Machine-learning estimates, not calculations

Formula & Case & Method & Complex binding energy for total charge -3 [eV] \\
\hline
monoclinic HfO2 & 1NN complex of Nb on the Hf sublattice with Li on the Hf sublattice & surrogate HSE06 & 0.23 \\